Machine-learning estimates, not calculations

{"formula": "c-In₂O₃", "case": "Si at the In position next to As at the In position", "xc": "ML-HSE06", "Eb (neutral defects, positive = bound) [eV]": 0.64}
{"formula": "cubic Y₂O₃", "sg": "Ia3̄", "case": "vanadium interstitial next to P at the O position", "xc": "ML-HSE06", "Eb (Fermi energy at mid-gap, positive = bound) [eV]": 1.45}
{"formula": "c-BN", "case": "vanadium interstitial next to interstitial B", "xc": "estimated HSE06", "Eb ((Bᵢ–vanadiumᵢ)•••• formed from Bᵢ• + vanadiumᵢ•••, positive = bound) [eV]": -1.68}
{"formula": "3C-SiC", "sg": "F4̄3m", "case": "Ge at the Si position next to B at the C position", "xc": "estimated HSE06", "Eb ((B_C–Ge_Si)× formed from B_C× + Ge_Si×, positive = bound) [eV]": 0.2}
{"formula": "Ge", "case": "O interstitial next to a Zn substitutional", "xc": "ML-HSE06", "Eb ((Zn_Ge–Oᵢ)′′ formed from Zn_Ge′′ + Oᵢ×, positive = bound) [eV]": 0.03}
{"formula": "GaN", "case": "F interstitial next to Sr at the Ga position", "xc": "ML-HSE06", "Eb ((Sr_Ga–Fᵢ)× formed from Sr_Ga′ + Fᵢ•, positive = bound) [eV]": 1.26}
{"formula": "Si", "case": "Ti substitutional next to an Ag substitutional", "xc": "estimated HSE06", "Eb (neutral defects, positive = bound) [eV]": 0.71}
{"formula": "GaP", "case": "Ti at the Ga position next to Be at the Ga position", "xc": "ML-estimated HSE06", "Eb ((Be_Ga–Ti_Ga)′ formed from Be_Ga′ + Ti_Ga×, positive = bound) [eV]": 0.05}
{"formula": "α-quartz SiO2", "sg": "P3221", "case": "Ge on Si's site next to Sb on Si's site", "xc": "ML-predicted HSE06", "Eb ((Ge_Si–Sb_Si)′′ formed from Ge_Si′ + Sb_Si′, positive = bound) [eV]": -0.22}
{"formula": "sinoite (Si₂N₂O)", "case": "Hf at the Si position next to As at the O position", "xc": "ML-estimated HSE06", "Eb ((As_O–Hf_Si)′′ formed from As_O′ + Hf_Si′, positive = bound) [eV]": -0.34}
{"formula": "cassiterite (SnO₂)", "case": "N at the O position next to N at the O position", "xc": "ML-predicted HSE06", "Eb ((N_O–N_O)•• formed from N_O× + N_O••, positive = bound) [eV]": 2.69}
{"formula": "cubic diamond (C)", "case": "Mn interstitial next to a H interstitial", "xc": "ML-HSE06", "Eb (neutral defects, positive = bound) [eV]": 3.61}